Estimates for ideal, clean interfaces

With estimated r2SCAN+rVV10, we obtain for a Ta5Si3(110)/YAlO3(100) stack (remark: this method failed a lab check: work of separation) an interfacial work of separation of 2.1 J/m^2. With estimated r2SCAN+rVV10, we obtain for P63/mmc Mg(0001) on P42/n Zr3Si(100) an interfacial work of separation of 2.05 J/m^2. With estimated r2SCAN+rVV10, we obtain for I4/m Hf5Te4(100) on Pnma GeSe(001) (remark: this method failed a lab check: work of separation) an interfacial work of separation of 1.07 J/m^2. Calculations on Pbcn Rh2O3(100) on P21/c TaON(100) with estimated r2SCAN+rVV10 yield an interfacial work of separation of 3.04 J/m^2.